Properties predicted by machine learning for possibly hypothetical materials (not calculations):

Compound, Symmetry, Theory, CB1–CB2 separation [eV]
Cs4KTlTePdBr10, P21/c, ML-r²SCAN+rVV10, 0.06
BaSi3B4Te5S8, P-1, ML-DFT (r2SCAN), 0.15
CsCeGeSe3, P21/m, ML-r²SCAN+rVV10, 0.15
Sr2VO3(PO4), Cm, ML-DFT (r2SCAN), 0.05
C6H12Cl2GeTe2, Cmc21, ML-r²SCAN+rVV10, 0.04
SrMg3SnN4, Cm, ML-DFT (r2SCAN), 2.26
Na2La2PaSe6, C2/m, ML-r²SCAN+rVV10, 0.19
AgCd2GaS4, P2, ML-DFT (r2SCAN), 1.53
C9H11Cu3S2, P-1, ML-r²SCAN+rVV10, 0.18
AgAsSe3F6, C2/m, ML-r²SCAN+rVV10, 0.29
ordered Ba0.5Sr0.25Ca0.25Te, P2/m, ML-r²SCAN+rVV10, 0.13
Na4HgAs2, Cm, ML-r²SCAN+rVV10, 1.03
GaTaO4, P2/c, ML-DFT (r2SCAN), 0.42
Mg8FeTe6S4, P-1, ML-r²SCAN+rVV10, 0.54
YTaS4, P2/c, ML-DFT (r2SCAN), 0.13
Na2AgPaS4, P2/m, ML-r²SCAN+rVV10, 0.10
Si23H27BrO4, C2/c, ML-r²SCAN+rVV10, 0.00
NaZnHgTe4As5, P-1, ML-DFT (r2SCAN), 0.25
Ba2Ca2Sb2Se, I4/mmm, ML-r²SCAN+rVV10, 0.61
H8C8BrCl6F, P2/c, ML-r²SCAN+rVV10, 0.02
ordered K0.5Na0.5I, R-3m, ML-r²SCAN+rVV10, 1.69
Li3AgO2, P63, ML-DFT (r2SCAN), 0.84
Ra2ZrS4, I4/mmm, ML-r²SCAN+rVV10, 0.88
MgPt2B28, P1, ML-DFT (r2SCAN), 0.81
Na6Sr4Ge3O14, P3m1, ML-DFT (r2SCAN), 0.74
SrHF3, Pnma, ML-r²SCAN+rVV10, 1.25
KAgSc2O4, P-3m1, ML-r²SCAN+rVV10, 0.71
ScVBiHS4, P21/c, ML-r²SCAN+rVV10, 0.08
TlErSe2, R-3m, ML-r²SCAN+rVV10, 0.33
Li3LaBi2, P-3m1, ML-DFT (r2SCAN), 1.19
RaSe6S3, Cmcm, ML-r²SCAN+rVV10, 0.05
ordered Na1.5Li0.5SnO3, C2/m, ML-DFT (r2SCAN), 3.40